SrCa2Zr2In2O10 (space group Cc) by ML-r²SCAN -> G-modulus 67 GPa
Ca4Y2Al12ZnIn (space group Amm2) by ML-r²SCAN -> G-modulus 42.5 GPa